Machine-learning estimates, not calculations

surrogate HSE predicts that the Ga-S pair (GaAl–SO) in alpha-Al2O3 has an E_bind (> 0 is attractive) for Ga_Al^{0} + S_O^{+2} ⇌ (Ga_Al-S_O)^{+2} of 0.29 eV.
ML-predicted HSE gives the Zn-H pair (Zn_C–H_i) in 4H-SiC in P63mc, No. 186 an E_bind (> 0 is attractive) for Zn_C^{0} + H_i^{+1} ⇌ (Zn_C-H_i)^{+1} of 1.44 eV.
ML-predicted HSE gives the As-Nb pair (AsHf–NbHf) in monoclinic HfO2 in P21/c, No. 14 an E_bind (> 0 is attractive) for As_Hf^{-3} + Nb_Hf^{-1} ⇌ (As_Hf-Nb_Hf)^{-4} of -0.27 eV.